Machine-learning estimates, not calculations

* Cu3Au(111) on B-ended ScB2(11−21) (aluminium diboride structure): ML-r2SCAN+rVV10 (remark: this method has passed no lab check, and failed one on pairs that react) work of separation W_sep 3.31 J m⁻²
* CuAu3(110) (Pm-3m)/V2AlC(0001) (P63/mmc) interface: ML-r2SCAN+rVV10 work of separation W_sep 3.87 J m⁻²
* Rh(001) on top of Si-ended Ti3SiC2(0001): ML-r2SCAN+rVV10 (remark: this method has passed no lab check, and failed one on pairs that react) work of separation W_sep 6.09 J m⁻²
* La2O3(0001) (P-3m1)/Tb2O2Te(101) (I4/mmm) interface: ML-r2SCAN+rVV10 work of separation W_sep 1.04 J m⁻²
* R-3m RbYS2(11-20) on R-3 CaMgC2O6(10-14): ML-r2SCAN+rVV10 work of separation W_sep 0.55 J m⁻²
* Pd(110) (Fm-3m)/Sr2PdO3(001) (Immm) interface: ML-r2SCAN+rVV10 (remark: this method failed a lab check: work of separation) work of separation W_sep 1.6 J m⁻²
* Be(0001) (P63/mmc)/ScSb(100) (Fm-3m) interface: ML-r2SCAN+rVV10 work of separation W_sep 1.44 J m⁻²
* TbMg(100) (Pm-3m)/FeRh(110) (Pm-3m) interface: ML-r2SCAN+rVV10 work of separation W_sep 3.03 J m⁻²
* YSi(010) (Cmcm)/LiI(111) (Fm-3m) interface: ML-r2SCAN+rVV10 (remark: this method failed a lab check: work of separation) work of separation W_sep 0.82 J m⁻²
* RuAl(110) on top of NaTaO3(001): ML-r2SCAN+rVV10 (remark: this method failed a lab check: a work of adhesion's change between two substrates) work of separation W_sep 1.41 J m⁻²
* HfGe2(001) (Cmcm)/HoHg(110) (Pm-3m) interface: ML-r2SCAN+rVV10 work of separation W_sep 2.26 J m⁻²
* Be(10-11) (P63/mmc)/PtTe2(0001) (P-3m1) interface: ML-r2SCAN+rVV10 work of separation W_sep 0.85 J m⁻²
* NaF(100) (Fm-3m)/In2Si2O7(010) (C2/m) interface: ML-r2SCAN+rVV10 work of separation W_sep 0.92 J m⁻²
* Rh(111) on top of Ga-ended Ti2GaC(0001): ML-r2SCAN+rVV10 (remark: this method has passed no lab check, and failed one on pairs that react) work of separation W_sep 4.48 J m⁻²
* BaSiF6(11-20) (R-3m)/ZrSiO4(110) (I41/amd) interface: ML-r2SCAN+rVV10 work of separation W_sep 0.32 J m⁻²
* Ta2N(10-10) (P-31m)/FePt(101) (P4/mmm) interface: ML-r2SCAN+rVV10 work of separation W_sep 4.06 J m⁻²
* F-43m AlP(110) on Pnma NaMgF3(001): ML-r2SCAN+rVV10 work of separation W_sep 1.32 J m⁻²
* SrSn(111) (Cmcm)/In(101) (I4/mmm) interface: ML-r2SCAN+rVV10 work of separation W_sep 1.07 J m⁻²
* ThO2(111) (Fm-3m)/Ta3N5(001) (Cmcm) interface: ML-r2SCAN+rVV10 work of separation W_sep 1.4 J m⁻²
* WSi2(001) (I4/mmm)/YNi2(111) (Fd-3m) interface: ML-r2SCAN+rVV10 work of separation W_sep 3.57 J m⁻²
* ZrO2(001) (P42/nmc)/MgTa2O6(101) (P42/mnm) interface: ML-r2SCAN+rVV10 work of separation W_sep 1.54 J m⁻²
* P-62m TaN(11-20) on R-3m CaCN2(01-12): ML-r2SCAN+rVV10 (remark: this method failed a lab check: work of separation) work of separation W_sep 0.85 J m⁻²
* Nb5Ge3(110) (I4/mcm)/NaBr(110) (Fm-3m) interface: ML-r2SCAN+rVV10 (remark: this method failed a lab check: work of separation) work of separation W_sep 0.77 J m⁻²
* Ag(100) (Fm-3m)/MnO(100) (Fm-3m) interface: ML-r2SCAN+rVV10 (remark: this method failed a lab check: work of separation) work of separation W_sep 1.06 J m⁻²
* Fm-3m HgF2(111) on I-42m Zr3GeO8(001): ML-r2SCAN+rVV10 work of separation W_sep 1.88 J m⁻²
* YB4(001) (P4/mbm)/Zn(0001) (P63/mmc) interface: ML-r2SCAN+rVV10 work of separation W_sep 2.17 J m⁻²
* Ca3AsN(100) (Pnma)/SrTiO3(110) (Pm-3m) interface: ML-r2SCAN+rVV10 work of separation W_sep 0.83 J m⁻²
* Ir(100) (Fm-3m)/Sr4As2O(101) (I4/mmm) interface: ML-r2SCAN+rVV10 (remark: this method failed a lab check: work of separation) work of separation W_sep 2.46 J m⁻²
* Mo2C(101) (Pbcn)/PdTe(0001) (P63/mmc) interface: ML-r2SCAN+rVV10 work of separation W_sep 3.08 J m⁻²
* Fd-3m LiZn(100) on P4/nmm BiOCl(001): ML-r2SCAN+rVV10 (remark: this method failed a lab check: work of separation) work of separation W_sep 0.51 J m⁻²
* CoAl(110) (Pm-3m)/PrH2(111) (Fm-3m) interface: ML-r2SCAN+rVV10 work of separation W_sep 1.95 J m⁻²
* CrB(111) (Cmcm)/PdCoO2(01-12) (R-3m) interface: ML-r2SCAN+rVV10 work of separation W_sep 2.78 J m⁻²